ML-r2SCAN predicts that Ba₂MnS₅Zr (Cmc2₁) has a mean electron mass of 0.64 electron masses.
ML-r2SCAN gives Cs2Sr3O4 (C2/m) a mean electron mass of 0.47 electron masses.
ML-r2SCAN+rVV10 predicts that C₂₆H₂₄MnN₆O₂S₂ (P1̄) has a mean electron mass of 6.5 electron masses.
ML-r2SCAN gives Sn3O3N2 (Cmcm) a mean electron mass of 0.202 electron masses.
ML-r2SCAN gives C13H11N3O7 (P21) a mean electron mass of 10.9 electron masses.
ML-r2SCAN+U predicts that Ba₂La₂MnO₁₂W₂ (R3̄m) has a mean electron mass of 2.38 electron masses.
ML-r2SCAN predicts that As₂Pd₃Se₈ (Pbam) has a mean electron mass of 0.53 electron masses.
ML-r2SCAN+rVV10 gives C₆H₈CdN₁₀S₂ (P2₁/c) a mean electron mass of 6.0 electron masses.
ML-r2SCAN+rVV10 predicts that C₈H₁₉ClGaN (P2₁3) has a mean electron mass of 1.38 electron masses.
ML-r2SCAN+rVV10 gives CaIn₂S₅ (C222₁) a mean electron mass of 0.49 electron masses.
ML-r2SCAN+rVV10 predicts that Ag2Cd3Se4 (Pnma) has a mean electron mass of 0.108 electron masses.
ML-r2SCAN+rVV10 predicts that Cl₆LiRuTl₂ (P3̄m1) has a mean electron mass of 6.8 electron masses.
ML-r2SCAN predicts that As₄Ga₂GeZn (I4̄) has a mean electron mass of 0.066 electron masses.
ML-r2SCAN+U predicts that CrLa₄O₁₂Rh₃ (C2/m) has a mean electron mass of 1.61 electron masses.
ML-r2SCAN+rVV10 predicts that KLaSe₄ (P4/nbm) has a mean electron mass of 0.56 electron masses.
ML-r2SCAN gives BLi₄O₆Sb (C2) a mean electron mass of 0.66 electron masses.
ML-r2SCAN+rVV10 predicts that C₁₆H₁₇NO₃P (P1̄) has a mean electron mass of 7.8 electron masses.
ML-r2SCAN+rVV10 predicts that In₄S₉Y₂ (Pbcn) has a mean electron mass of 0.40 electron masses.
ML-r2SCAN+rVV10 predicts that HLi₃O₄Te (P2₁/m) has a mean electron mass of 1.68 electron masses.
ML-HSE06 with spin-orbit coupling where it matters gives I₅In₂Sb₃Zn₄ (Amm2) a mean electron mass of 0.196 electron masses.
ML-r2SCAN+rVV10 gives Ca₂S₄Si (Ama2) a mean electron mass of 0.75 electron masses.
ML-r2SCAN+U predicts that CoNaO₂ (R3̄m) has a mean electron mass of 1.30 electron masses.
ML-r2SCAN+rVV10 gives BaBiHgRb (F4̄3m) a mean electron mass of 0.227 electron masses.
ML-r2SCAN gives BeO₃Si (Cc) a mean electron mass of 0.53 electron masses.